1. Co–Ta amorphous alloy (53 at.% Co and 47 at.% Ta): ML-DFT-r2SCAN (remark: a learned potential made the glass; the modulus is about 15% above a fully relaxed glass's) Young's modulus 160 GPa
2. BaPdSeO₆ (P312), V(Pd), in the growth that favours it most: ML-r²SCAN with HSE06 band edges (remark: further charges may be stable) formation energy with Fermi level in mid gap 5.65 eV
3. TmNiHg5MoPd (Pmmn): ML-optB86b-vdW formation energy -0.12 eV/atom
4. Nb₃FeC (Cmcm): ML-DFT-r2SCAN plasma frequency 2.37 eV
5. Rh(111) on C(001) (diamond structure): ML-r²SCAN+rVV10 with HSE06 band edges electron barrier 4.51 eV
6. a-Ge–As–Sb–S (26 at.% Ge, 8 at.% As, 62 at.% Sb and 4 at.% S): ML-r²SCAN with HSE06's shift (remark: a learned potential made the glass; this method failed a lab check) predicted Tauc gap 0.27 eV
7. RbPbScCl6 (P-31c): ML-r²SCAN+rVV10 predicted band gap 4.13 eV
8. BiAl0.5Sc0.5O3/LaGa0.5Sc0.5O3 on PrScO3(001): an ML model of a dielectric-dependent hybrid + SOC (remark: this method failed a lab check) hole barrier from the first layer into the second 0.71 eV
9. CaCr2O4 (Pmmn): ML-r²SCAN+U mean linear thermal expansion at 300 K 6.9 ppm/K
10. LaRuC₂ (P4₁): ML-DFT-r2SCAN bulk modulus 157 GPa
11. W(100) [Pm-3n]/cubic Ag₂O(110): ML-r²SCAN+rVV10 (remark: this method failed a lab check) work of separation 4.91 J/m²
12. a-SiCaON (31.3 at.% Si, 4.7 at.% Ca, 57.6 at.% O and 6.4 at.% N): ML-r²SCAN+rVV10 (remark: a learned potential made the glass) density 2.46 g/cm³
13. 1L-BiOI supported on Ti(11-20): ML-r²SCAN+rVV10 with HSE06 band edges (remark: this method failed a lab check) electron barrier -0.70 eV
14. Ti₂N(101) with a NiAl(110) overlayer: ML-r²SCAN+rVV10 (remark: this method failed a lab check) work of separation 2.79 J/m²
15. Sc6MnNi5 (Pmmm): ML-DFT-r2SCAN predicted band gap 0.00 eV
16. NaTaMoO6 (Cc): ML-DFT-r2SCAN electron effective mass 2.9 m_e